Surrogate-model predictions for known or invented materials (not simulated directly):

Within ML-DFT (r2SCAN), ScTi6Sn4 (space group R-3m) is found to have a shear wave velocity of 2.83 km/s.
GaPW6S18 (space group P31) was studied in ML-r2SCAN+rVV10, where its shear wave velocity equals 1.86 km/s.
Within ML-DFT (r2SCAN), Cs2Sb4O11 (space group C2/m) is found to have a shear wave velocity of 2.86 km/s.
Within ML-DFT (r2SCAN), copper tin antimonide (Cu5SnSb4) (space group I4/mmm) is found to have a shear wave velocity of 1.69 km/s.
Sr4Cd2Co3S8O4 (space group P63mc) was studied in ML-r2SCAN+U, where its shear wave velocity equals 2.44 km/s.
Within ML-DFT (r2SCAN), calcium manganese carbide (Ca3MnC) (space group Pmmm) is found to have a shear wave velocity of 3.02 km/s.
the Sc-Ga-Cu-Ir compound Sc16Ga4CuIr (space group P4/mmm) was studied in ML-DFT (r2SCAN), where its shear wave velocity equals 2.90 km/s.
Within ML-DFT (r2SCAN), the Ca-Rh-Ag compound Ca3Rh2Ag (space group P4/mmm) is found to have a shear wave velocity of 2.18 km/s.
the Sr-Pd-Pt compound SrPd5Pt2 (space group Immm) was studied in ML-DFT (r2SCAN), where its shear wave velocity equals 1.98 km/s.
Within ML-DFT (r2SCAN), Fe(ClO3)3 (space group P63) is found to have a shear wave velocity of 2.17 km/s.
C16H20Gd2O20Se2 (space group P-1) was studied in ML-r2SCAN+rVV10, where its shear wave velocity equals 2.15 km/s.
Within ML-DFT (r2SCAN), Ti5PdMg4 (space group P4/mmm) is found to have a shear wave velocity of 3.27 km/s.
magnesium yttrium gallium oxide (MgYGaO4) (space group Imma) was studied in ML-DFT (r2SCAN), where its shear wave velocity equals 4.06 km/s.
strontium zirconium vanadium oxide (SrZrV2O8) (space group C2/m) was studied in ML-DFT (r2SCAN), where its shear wave velocity equals 2.89 km/s.
Within ML-DFT (r2SCAN), the Dy-Ir-Os compound DyIr3Os (space group Pm-3m) is found to have a shear wave velocity of 2.61 km/s.
the Ti-Cu-Al compound TiCuAl2 (space group P4/mmm) was studied in ML-DFT (r2SCAN), where its shear wave velocity equals 4.19 km/s.
Within ML-DFT (r2SCAN), Al2GaAg14Au (space group Amm2) is found to have a shear wave velocity of 1.65 km/s.
Within ML-DFT (r2SCAN), Ti9Nb5Al8Ga12Pt6 (space group P-4m2) is found to have a shear wave velocity of 3.19 km/s.
Within ML-DFT (r2SCAN), hafnium palladium phosphide (Hf3Pd5P4) (space group Pm) is found to have a shear wave velocity of 2.49 km/s.
scandium tantalum tungsten carbide (ScTaW2C4) (space group Pmmn) was studied in ML-DFT (r2SCAN), where its shear wave velocity equals 4.31 km/s.
yttrium gallium titanium oxide (Y3Ga5TiO14) (space group P321) was studied in ML-DFT (r2SCAN), where its shear wave velocity equals 2.67 km/s.
Within ML-DFT (r2SCAN), calcium zinc antimonide (CaZnSb) (space group C2/m) is found to have a shear wave velocity of 2.10 km/s.
the Ba-In-Pb compound BaInPb (space group P63/mmc) was studied in ML-DFT (r2SCAN), where its shear wave velocity equals 1.70 km/s.
Within ML-DFT (r2SCAN), the Mg-Pt-Zn compound Mg2PtZn3 (space group R-3m) is found to have a shear wave velocity of 2.83 km/s.
FrRa (space group Im-3m) was studied in ML-r2SCAN+rVV10, where its shear wave velocity equals 1.041 km/s.
the Y-Zn-In compound Y2ZnIn (space group Fm-3m) was studied in ML-DFT (r2SCAN), where its shear wave velocity equals 2.43 km/s.
Within ML-DFT (r2SCAN), Cs3Ta(O2)4 (space group I-42m) is found to have a shear wave velocity of 1.57 km/s.
Within ML-DFT (r2SCAN), copper platinum rhodium selenide (Cu2Pt30Rh3Se5) (space group Pm-3m) is found to have a shear wave velocity of 1.71 km/s.
Ti2Ni2GeAs (space group P63/mmc) was studied in ML-DFT (r2SCAN), where its shear wave velocity equals 3.31 km/s.
gadolinium scandium germanide (GdScGe) (space group I4/mmm) was studied in ML-DFT (r2SCAN), where its shear wave velocity equals 2.84 km/s.
Within ML-DFT (r2SCAN), sodium calcium aluminum fluoride (Na2Ca3Al2F14) (space group I213) is found to have a shear wave velocity of 3.14 km/s.
the Hf-Co-Cu-Sn compound Hf8Co21Cu2Sn (space group P-3m1) was studied in ML-DFT (r2SCAN), where its shear wave velocity equals 2.31 km/s.